Estimated by a model fitted to DFT

At the ML-estimated r2SCAN+rVV10 level, Fdd2 Ag2O3 (010) on F-43m CuI (110) shows an ideal work of separation of 1.3 J/m2.